# Estimates from a network trained on simulations for materials that may not exist (not first-principles results)

Calculations on a pair of Ca_Sn and Sn_Ca antisite defects in calcium metastannate in #221 (charge: 0) with ML-r²SCAN yield a formation energy of a close antisite pair of 2.62 eV.

Calculations on the Lu(0001)/As₂Se₃(010) interface with ML-r²SCAN+rVV10 (remark: this method failed a lab check) yield a work per unit area to separate the interface into two free surfaces of 3.31 J/m^2.

With ML-r²SCAN with HSE06 band edges, we obtain for RhO2 on InGaP2(110) (remark: this method failed a lab check) a Schottky barrier height for electrons of 1.05 eV.

Calculations on YNa₂F₅ in #63 with ML-r²SCAN yield a conduction-band effective mass of 0.64 m₀.

Calculations on the (001) surface of MgTi2CON in P4/nmm with ML-r²SCAN yield a surface energy σ of 1.08 J/m^2.

With ML-r²SCAN+rVV10, we obtain for CH3AlO7S in Pm a conduction-band effective mass of 4.0 m₀.

With ML-HSE, we obtain for C₅H₆OS₂ in #14 an estimated band gap E_g of 3.72 eV.

Calculations on the Sc₃AgPd(100) surface in #221 with ML-RPBE yield an E_ad of O using RPBE of -3.48 eV.

Calculations on hydrogen in an interstitial position in sulfuric anhydride in #167 with ML-r²SCAN with HSE06 band edges (remark: further charges may be stable) yield a (+1/0) defect level above the top of the valence band of 3.23 eV.

With ML-HSE, we obtain for a vacancy on the nitrogen sublattice in KGe₃O₄N₃ in #12 (remark: further charges may be stable) a (0/-1) defect level above the top of the valence band of 2.60 eV.

Calculations on CuAg₂CdF₆ in #2 with ML-r²SCAN yield a conduction-band effective mass of 5.7 m₀.

With ML-r²SCAN, we obtain for Cs2RbCo(CN)6 in P21/c a bulk modulus B_0 of 16.5 GPa.

With ML-GGA-PBEsol, we obtain for Al₂GaLa in #40 a formation energy of -0.48 eV per atom.

Calculations on B₂S₃NH₃ in #1 with ML-HSE yield an estimated band gap E_g of 3.59 eV.

Calculations on LiGa2AsSe2 in I-4m2 with ML-r²SCAN+rVV10 yield a bulk modulus B_0 of 51.8 GPa.

With ML-HSE06, on the structure from r²SCAN+rVV10, we obtain for GeTcO₄ in #12 a HSE06 electronic dielectric constant of 5.62.

With ML-HSE, we obtain for a nitrogen-for-oxygen substitution in barium metaantimonate in #136 (remark: further charges may be stable) a (+1/0) defect level above the top of the valence band of 0.53 eV.

Calculations on Mg₅LiB₁₂ in #191 with ML-r²SCAN yield an estimated band gap E_g of 0.00 eV.

With ML-r²SCAN, we obtain for Au₄Al₄CaSrO₁₄ in #1 (at 300 K) a monoisotopic lattice thermal conductivity of 4.5 W/(m·K).

Calculations on the BAs(001)/Be interface with ML-r²SCAN yield an interface energy per unit area of 1.73 J/m^2.

Calculations on the Hg₀.₅₆₂₅Zn₀.₃₇₅Mg₀.₀₆₂₅S₀.₆₂₅Se₀.₁₂₅Te₀.₂₅–Ge heterointerface, pseudomorphic on Si₀.₀₃₁₂₅Ge₀.₉₆₈₇₅(001) with ML-HSE06 with spin–orbit coupling (remark: this method failed a lab check) yield an E_v(first layer) - E_v(second layer) of -0.71 eV.

With ML-r²SCAN+rVV10 with HSE06 band edges, we obtain for Fm-3m Au(100) on P-4m2 CdZnTe2(001) [zincblende (100)] (remark: this method failed a lab check) a Schottky barrier height for electrons of 0.90 eV.

Calculations on glassy Ga₂O₃–In₂O₃–SnO₂ (33.3 mol% Ga₂O₃, 29.3 mol% In₂O₃, 37.4 mol% SnO₂) with ML-r²SCAN+rVV10 (remark: a learned potential made the glass) yield a gravimetric density of 6.24 g/cm3.

Calculations on ReV₂N in #194 with ML-r²SCAN yield a formation energy of -0.76 eV per atom.